{"compound": "largely disordered LaW on amorphous HfO2 with 2 O/nm² between them", "method": "ML-DFT-r2SCAN", "remark": "a learned potential made the glass; this method failed a lab check", "effective workfunction Φ_eff [eV]": 3.30}